Calculated results with some random noise added

We ran approximate HSE on F diffusing interstitially in polar orthorhombic HfO2 (1- charge state) and found that its migration barrier along [1 0 0] is 0.94 eV. We ran approximate r²SCAN on Br diffusing interstitially in corundum Al2O3 (1+ charge state) and found that its E_m (3D) is 1.69 eV.